A fitted model's guesses for possibly hypothetical materials (not first-principles results):

compound  symmetry  case  functional  remark  E_form (E_F at midgap) [eV]
BaO (barium oxide)  Fm-3m  Cl(O), Δμ at the growth limit of lowest defect ΔH_f  ML-r²SCAN with HSE06 band edges  further charges may be stable  -0.33
ordered Rb0.25K0.75Cu3Se2  P-3m1  v(K), Δμ at the growth limit of lowest defect ΔH_f  ML-r²SCAN+rVV10 with HSE06 band edges  further charges may be stable  0.34
CuVO3  R-3  C(O), Δμ at the growth limit of lowest defect ΔH_f  ML-r²SCAN with HSE06 band edges  further charges may be stable  5.24
Sr3P14  P2_1/c  Ge(P), Δμ at the growth limit of lowest defect ΔH_f  ML-r²SCAN with HSE06 band edges  further charges may be stable  0.69
Sr3AlP3  Cmce  S(P), Δμ at the growth limit of lowest defect ΔH_f  ML-r²SCAN+rVV10 with HSE06 band edges  further charges may be stable  0.28
LiBiSe2  R-3m  Mg(Li), Δμ at the growth limit of lowest defect ΔH_f  ML-r²SCAN with HSE06 band edges  further charges may be stable  -0.04
Ac4C9  I-43d  Ac(i), Δμ at the growth limit of lowest defect ΔH_f  ML-r²SCAN with HSE06 band edges  further charges may be stable  3.37
DyPS4  I41/acd  Hf on Dy's site, in the growth that favours it most  ML-r²SCAN with HSE06 band edges  further charges may be stable  0.77